Estimates, from a fitted model

For each compound: ML-estimated Debye temperature [K]; ML-estimated melting point [kelvins]; ML-estimated highest phonon frequency [cm⁻¹]; ML-estimated modulus of elasticity [GPa]
Be39Pd2Pt3Ta2, 650, 1886, 822, 285
AgGe2, 245, 707, 227, 70
HfNi4Au2, 292, 1581, 292, 195
ZnH2 (zinc hydride), 326, 417, 1785, 39.4
YbZnNi4, 322, 1443, 299, 157
CaFe2As1.82P0.18, 264, 1442, 310, 76
Sb2Ta3S6, 246, 1566, 408, 92
CaGe2Ni2, 323, 1412, 251, 105